Values estimated by a neural network for possibly hypothetical materials (not simulated directly):

tetragonal Al5Sb4P in I-4
functional: ML-r²SCAN+rVV10
G: 34.5 GPa